compound & symmetry & functional & shear wave velocity [km s⁻¹] \\
\hline
La$_5$CTe$_4$ & I4/mmm, tetragonal & ML-r2SCAN+rVV10 & 2.18 \\
Ca$_4$RhPt$_2$Zn & R$\bar{3}$m, rhombohedral & ML-DFT (r2SCAN) & 2.05 \\
Mg$_7$Ga$_3$N$_2$ & Cmmm, orthorhombic & ML-DFT (r2SCAN) & 3.81 \\
Ti7MnCu15B7Se30 & I4mm & ML-DFT (r2SCAN) & 2.43 \\
LaPd$_7$ & Fm$\bar{3}$m, cubic & ML-DFT (r2SCAN) & 1.82 \\
CuSb$_2$Al$_6$ & Immm, orthorhombic & ML-DFT (r2SCAN) & 2.32 \\
LaTiPt & P4/nmm & ML-DFT (r2SCAN) & 1.67 \\
Mg$_6$Ge$_2$N & Fm$\bar{3}$m, cubic & ML-DFT (r2SCAN) & 3.59 \\
SnP$_2$O$_7$ & P2$_1$/c, monoclinic & ML-DFT (r2SCAN) & 3.31 \\
Mg$_2$Zn$_3$Cd$_3$In & I$\bar{4}$m2, tetragonal & ML-DFT (r2SCAN) & 1.66 \\
ScCu$_5$Zr$_7$ & Imm2, orthorhombic & ML-DFT (r2SCAN) & 2.37 \\
Ta$_2$Sn$_4$Mo$_3$ & P$\bar{3}$m1, trigonal & ML-DFT (r2SCAN) & 2.27 \\